Calculated results with some random noise added

m-zirconium oxide, nearest-neighbor Ta_Zr–V_Zr pair | approximate HSE06 hybrid DFT (remark: v_Zr can rearrange into a lower defect) | binding energy (positive if they attract) (Ta_Zr(+1) + v_Zr(-4) → Ta_Zr–v_Zr(-3)): 1.39 eV
diamond cubic silicon [#227], nearest-neighbor Au_Si–Li_i pair | approximate HSE06 hybrid DFT | binding energy (positive if they attract) (Au_Si(-1) + Li_i(+1) + 2 e⁻ → Au_Si–Li_i(-2)): 1.47 eV
hexagonal gallium(III) nitride, nearest-neighbor Fe_Ga–V_N pair | approximate HSE06 hybrid DFT | binding energy (positive if they attract) (Fe_Ga(-1) + v_N(0) → Fe_Ga–v_N(-1)): 1.74 eV
IGZO [#10], nearest-neighbor Li_Zn–Sn_Ga pair, ordered alloy structure | approximate HSE06 hybrid DFT | binding energy (positive if they attract) (Li_Zn(+1) + Sn_Ga(+1) → Li_Zn–Sn_Ga(+2)): -0.22 eV
rutile stannic oxide, nearest-neighbor Nb_Sn–Zn_Sn pair | approximate HSE06 hybrid DFT | binding energy (positive if they attract) (between neutral defects): 2.9 eV
rutile TiO2 [P42/mnm], Ga on Ti's site next to a vacancy of O | approximate HSE06 hybrid DFT (remark: sensitive to the host's soft mode) | binding energy (positive if they attract) (Ga_Ti(-1) + v_O(+1) → Ga_Ti–v_O(0)): 0.51 eV
wurtzite zinc(II) oxide [#186], nearest-neighbor Ga_Zn–Sn_Zn pair | approximate HSE06 hybrid DFT | binding energy (positive if they attract) (Ga_Zn(+1) + Sn_Zn(+1) + e⁻ → Ga_Zn–Sn_Zn(+1)): -0.2 eV
BN [P63/mmc], C migration by the interstitial mechanism, hexagonal, charge -2 | approximate r2SCAN meta-GGA | migration barrier (within the (0 0 1) plane): 1.18 eV
cubic indium(III) phosphide [#216], nearest-neighbor Zn_In–Zn_In pair | approximate HSE06 hybrid DFT | binding energy (positive if they attract) (Zn_In(-1) + Zn_In(-1) → Zn_In–Zn_In(-2)): -0.76 eV
α-quartz silicon dioxide [#154], nearest-neighbor C_Si–S_O pair | approximate HSE06 hybrid DFT (remark: C_Si–S_O can rearrange into a lower defect) | binding energy (positive if they attract) (between neutral defects): 0.95 eV
zinc-blende gallium(III) arsenide, gallium-vacancy-assisted migration of gallium-site silicon, -2 charge state | approximate HSE06 hybrid DFT | migration barrier (in all three dimensions): 2.78 eV
cubic Sc2O3 [Ia-3], N on O's site next to Zr on Sc's site | approximate HSE06 hybrid DFT | binding energy (positive if they attract) (N_O(-1) + Zr_Sc(+1) → N_O–Zr_Sc(0)): 0.81 eV
4H-SiC [P63mc], Al on Si's site next to interstitial O | approximate HSE06 hybrid DFT | transition level above valence band (+1/0): 0.5 eV
β-silicon nitride, nearest-neighbor C_Si–V_Si pair | approximate HSE06 hybrid DFT (remark: the host may rearrange around C_Si–v_Si(-2); C_Si–v_Si can rearrange into a lower defect; v_Si can rearrange into a lower defect) | binding energy (positive if they attract) (C_Si(0) + v_Si(-2) → C_Si–v_Si(-2)): 1.26 eV
cubic aluminum arsenide, nearest-neighbor Te_As–H_i pair | approximate HSE06 hybrid DFT | binding energy (positive if they attract) (Te_As(+1) + H_i(-1) → Te_As–H_i(0)): 0.41 eV
α-aluminium oxide [#167], nearest-neighbor Cl_O–Cl_O pair | approximate HSE06 hybrid DFT | binding energy (positive if they attract) (between neutral defects): 2.09 eV
polar orthorhombic hafnium dioxide, iron hopping between interstitial positions, neutral, unpaired electrons: 2 | approximate HSE06 hybrid DFT | migration barrier (along [0 0 1]): 1.3 eV
InGaAs2 [P-4m2], He migration by the interstitial mechanism, ordered zinc-blende, charge 0 | approximate HSE06 hybrid DFT | migration barrier (within the (0 0 1) plane): 0.89 eV
hafnium orthosilicate [#141], nearest-neighbor Si_Hf–Si_Hf pair | approximate HSE06 hybrid DFT (remark: some electrons of Si_Hf–Si_Hf(-4) may be the host's own; Si_Hf–Si_Hf(-4) may not be converged) | binding energy (positive if they attract) (Fermi level at the conduction band's bottom): 0.66 eV
zinc-blende gallium(III) phosphide [#216], nearest-neighbor Zn_Ga–Zn_Ga pair | approximate HSE06 hybrid DFT | binding energy (positive if they attract) (Fermi level at the valence band's top): -0.02 eV
rhombohedral perovskite lanthanum aluminum oxide, nearest-neighbor F_O–V_La pair | approximate HSE06 hybrid DFT | binding energy (positive if they attract) (Fermi level at the conduction band's bottom): 0.88 eV
rutile GeO2 [P42/mnm], Sb on Ge's site next to Sb on Ge's site | approximate HSE06 hybrid DFT | binding energy (positive if they attract) (Sb_Ge(+1) + Sb_Ge(+1) → Sb_Ge–Sb_Ge(+2)): -1.16 eV
ordered Hf0.5Zr0.5O2 [#7], nearest-neighbor Ga_Hf–Y_Hf pair, ordered alloy structure | approximate HSE06 hybrid DFT (remark: the host may rearrange around Ga_Hf–Y_Hf(0)) | transition level above valence band (0/-1): 1.15 eV
disilicon dinitride oxide [#36], nearest-neighbor Al_Si–Al_Si pair | approximate HSE06 hybrid DFT | binding energy (positive if they attract) (Al_Si(0) + Al_Si(+1) → Al_Si–Al_Si(+1)): 0.15 eV
cuprite dicopper oxide, nearest-neighbor Na_Cu–H_i pair | approximate HSE06 hybrid DFT | transition level above valence band (+1/0): 1.38 eV
B1 magnesia, nearest-neighbor Sc_Mg–V_O pair | approximate HSE06 hybrid DFT | transition level above valence band (+3/+2): 1.97 eV
bixbyite yttrium(III) oxide, nearest-neighbor N_O–N_O pair | approximate HSE06 hybrid DFT | binding energy (positive if they attract) (N_O(0) + N_O(+2) → N_O–N_O(+2)): 3.91 eV
2H-WS2 [P63/mmc], vacancy of W next to a vacancy of W | approximate HSE06 hybrid DFT | binding energy (positive if they attract) (v_W(0) + v_W(0) → v_W–v_W(0)): 2.7 eV
diamond-cubic germanium [#227], nearest-neighbor B_Ge–N_Ge pair | approximate HSE06 hybrid DFT | binding energy (positive if they attract) (B_Ge(-1) + N_Ge(+1) → B_Ge–N_Ge(0)): -0.03 eV
2H-tungsten diselenide, nearest-neighbor Mo_W–H_i pair | approximate HSE06 hybrid DFT | binding energy (positive if they attract) (between neutral defects): 0.22 eV
zircon (ZrSiO4), nearest-neighbor P_Si–V_Zr pair | approximate HSE06 hybrid DFT (remark: P_Si–v_Zr can rearrange into a lower defect; v_Zr(-4) may not be converged) | binding energy (positive if they attract) (P_Si(+1) + v_Zr(-4) → P_Si–v_Zr(-3)): 1.58 eV
β-gallia [#12], nearest-neighbor Mg_Ga–N_O pair | approximate HSE06 hybrid DFT (remark: Mg_Ga–N_O(+1) is lower with its parts further apart; Mg_Ga–N_O(+1) has rearranged away from the named sites; the host may rearrange around Mg_Ga–N_O(+1)) | transition level above valence band (+1/0): 2.33 eV